Surrogate-model predictions

4H-SiC (space group P63mc), Mo on C's site next to Ni on C's site / surrogate HSE (remark: shallow levels aren't counted) / Ec − ε(+/0) 1.49 eV